Surrogate-model predictions

Vacancy-assisted diffusion of substitutional Si on O sites in rhombohedral Al2O3 in R-3c, no. 167 (corundum, 2- charge state) was studied in ML-HSE06 hybrid DFT, where its migration barrier equals 5.03 eV.
Within ML-predicted HSE06 hybrid DFT, the Na-H pair (Na_Hf–H_i) in monoclinic HfO2 is found to have a binding energy Eb (Na_Hf⁻³ + H_i⁺¹ ⇌ (Na_Hf–H_i)⁻², positive if bound) of 1.38 eV.
Within ML-predicted HSE06 hybrid DFT, the F-Na pair (F_i–Na_i) in Si (remark: shallow levels aren't counted) is found to have a (+2/0) level relative to the valence band maximum of 0.32 eV.
Fe hopping between interstitial positions in ZnO (1+ charge state) was studied in ML-predicted r2SCAN meta-GGA, where its migration barrier equals 0.49 eV.
Within estimated HSE06 hybrid DFT, the La-S pair (La_Al–S_N) in AlN is found to have a binding energy Eb (La_Al⁺¹ + S_N⁺¹ ⇌ (La_Al–S_N)⁺², positive if bound) of -0.26 eV.
Within surrogate HSE06 hybrid DFT, the Bi-vacancy pair (Bi_Si–V_C) in beta-SiC (remark: shallow levels aren't counted) is found to have a (+3/+2) level relative to the valence band maximum of 0.75 eV.
Within ML-HSE06 hybrid DFT, the Cd-P pair (Cd_Si–P_Si) in alpha-quartz SiO2 (remark: shallow levels aren't counted) is found to have a (+1/0) level relative to the valence band maximum of 0.88 eV.
Vacancy-assisted diffusion of substitutional I on O sites in tetragonal ZrO2 in P42/nmc, no. 137 (tetragonal, 1+ charge state) was studied in ML-r2SCAN meta-GGA, where its migration barrier equals 2.8 eV.
Sn on C's site next to interstitial Na in C in Fd-3m was studied in ML-estimated HSE06 hybrid DFT, where its binding energy Eb (Sn_C⁰ + Na_i⁺¹ + 2 e⁻ ⇌ (Sn_C–Na_i)⁻¹, positive if bound) equals 0.46 eV.
Within ML-HSE06 hybrid DFT, the P-W pair (P_In–W_In) in monoclinic ZnGaInO4 in P2/m, no. 10 (ordered alloy phase) (remark: shallow levels aren't counted) is found to have a (+3/+2) level relative to the valence band maximum of 2.47 eV.
Interstitial H next to interstitial Li in beta-Ga2O3 in C2/m was studied in surrogate HSE06 hybrid DFT, where its binding energy Eb (Fermi level at the conduction band minimum, positive if bound) equals 0.03 eV.